These calculated values have been blurred a little, so none is exact.

Evaluating the ΔE vs. main interface site (P site, InP atomic layer 4) for O replacing As or P at the interface of In<sub>0.5</sub>Ga<sub>0.5</sub>As grown on InP(001) (1.43×10¹⁴ per cm²) with approximate HSE06 gives about 0.02 eV.
The short answer is that the approximate HSE06 pair binding energy (energy released on pairing) for neutral defects for a complex of the hydrogen interstitial and a carbon-on-silicon antisite defect in 4H-SiC is about 2.51 eV.
For the relative energy of the most stable configuration found at 4.5 Å separation (q = -1, closest pair set to zero) for a complex of a nitrogen substitutional on oxygen and an aluminum substitutional on yttrium in cubic Y<sub>2</sub>O<sub>3</sub> (Ia-3), the approximate r2SCAN value is 0.3 eV.
The approximate HSE06 prediction for the pair binding energy (energy released on pairing) for P<sub>N</sub><sup>+</sup> + N<sub>i</sub><sup>3+</sup> + h⁺ ⇌ (P<sub>N</sub>-N<sub>i</sub>)<sup>5+</sup> of a complex of a native nitrogen interstitial and a phosphorus substitutional on nitrogen in GaN (remark: P_N–N_i(+5) has rearranged away from the named sites; P_N–N_i(+5) may not be converged; the host may rearrange around P_N–N_i(+5)) is about 3.84 eV.
For reference, the approximate r²SCAN+rVV10 work of separation for P6/mmm MgB2(10-11) on R-3m BaTiF6(11-20) (remark: this method failed a lab check: work of separation) is 0.04 J m-2.
Property: (+/0) defect level above the top of the valence band; system: C on Al's site next to Mg on Al's site in α-Al2O3 (R-3c); approximate HSE06 value: 0.52 eV.
Within the approximate r2SCAN approximation, the energy of segregation from the silicon interior to the interface for the Si<sub>0.75</sub>Ge<sub>0.25</sub>/Si(110) heterojunction with Mg on an interfacial Ge or Si site (1.19×10¹⁴ per cm²) (remark: another sort of site lies lower; the alloy is an ordered stand-in) takes the value about -0.24 eV.
